Task: estimate the ML-r2SCAN+rVV10 result for Tl₃La₂SbSe₆ [C2/m, #12].
Answer: distance to the next conduction band 0.7 eV

Task: estimate the ML-r2SCAN with spin–orbit coupling result for RbSeCN [Pnma, #62].
Answer: valence spin splitting 0.0 meV

Q: What does ML-DFT (r2SCAN) give for EuIr₄Zn₄ [I4₁/acd, #142]?
A: The spin polarisation at Fermi level is 33 %.

Q: What does ML-r2SCAN+rVV10 give for Ga5P3Se2S [Pmm2]?
A: The predicted least direct gap is 1.6 eV.